Estimates, from a fitted model

# ML-estimated bandgap [electronvolts]; ML-estimated bulk modulus B [gigapascals]; ML-estimated thermal conductivity λ [W/(m K)]
Ba3GeSb2Se8 = 1.1, 33, 0.477
Te0.99Se0.01 (space group P3_121) = 0.34, 19, 1.83
Ag4MnAs6H8O22 = 3.0, 51, 1.43
Si66Yb = 0.9, 90, 36.8
Ca2GdNbO6 (space group Pc) = 4.1, 140, 1.89
PrSi3N5 = 4.2, 170, 7.1
La3CdAlS7 = 3.0, 59, 0.93
Sr3Nb3S10Br = 1.5, 44, 0.74
La2Ni0.85Bi0.15O4.15 (space group I4/mmm) = 3.4, 130, 2.27
Ba3Dy2As4O16 = 4.8, 76, 1.88
Ba2ScSbS6 = 1.8, 52, 0.85
Ti0.97Bi0.03O2 = 3.2, 200, 5.6
KPr3Ta2S10 = 1.6, 52, 0.78
Pt0.4Ni0.6As2 = 0.47, 170, 6.0
Cd1.007Te0.4725Se0.4725Sb0.049 = 1.3, 47, 2.36
AlBi2S3.85Se0.15Cl = 1.5, 41, 0.63